These calculated values have been blurred a little, so none is exact.

Going by approximate r²SCAN, the shift of the band offsets (Si0.5Ge0.5 less Si) for Pb in place of Ge or Si at the interface of Si0.5Ge0.5 on Si(111) (0.65×10¹⁴ per cm²) (remark: the alloy is an ordered stand-in) should be 0.01 eV.
In this work, the shift of the band offsets (Ge less Si0.25Ge0.75) for Ge on (001)-oriented Si0.25Ge0.75 with Pb occupying Ge or Si lattice sites at the interface (0.79×10¹⁴ per cm²) (remark: the alloy is an ordered stand-in) at the approximate r²SCAN level is 0.00 eV.
For the shift of the band offsets (In0.5Al0.5P less In0.5Ga0.5P) of interfacial P-site As in the In0.5Al0.5P/In0.5Ga0.5P(001) heterostructure (1.55×10¹⁴ per cm²), approximate HSE06 yields about 0.00 eV.
According to approximate HSE06, the shift of the band offsets (Si0.75Ge0.25 less Si) for a substitutional Sn impurity (Ge or Si site) at the Si0.75Ge0.25-on-Si(110) interface (1.19×10¹⁴ per cm²) (remark: the alloy is an ordered stand-in) equals 0.01 eV.
For the shift of the band offsets (InAs less GaSb) of interfacial Sb-site P in the InAs/GaSb(001) heterostructure (0.66×10¹⁴ per cm²), approximate r²SCAN yields about 0.00 eV.
For the shift of the band offsets (In0.5Al0.5As less InP) for the Bi-on-As or Bi-on-P substitutional defect at the interface of In0.5Al0.5As on (001) InP (0.72×10¹⁴ per cm²), the approximate r²SCAN value is about -0.02 eV.
For Pb_Ge or Pb_Si at the interface between Si and the Si0.75Ge0.25(001) substrate (1.66×10¹⁴ per cm²) (remark: the alloy is an ordered stand-in), the approximate r²SCAN shift of the band offsets (Si less Si0.75Ge0.25) is about 0.02 eV.
For Ge on (001)-oriented Si0.25Ge0.75 with Sn occupying Ge or Si lattice sites at the interface (1.59×10¹⁴ per cm²) (remark: the alloy is an ordered stand-in), approximate HSE06 gives the shift of the band offsets (Ge less Si0.25Ge0.75) as 0.0 eV.
